Machine-learning estimates, not calculations

C (Fd-3m), defect pair of a substitutional nitrogen impurity and a substitutional oxygen impurity; ML-HSE06 (remark: shallow levels aren't counted); (0/-) charge transition level above the VBM 3.42 eV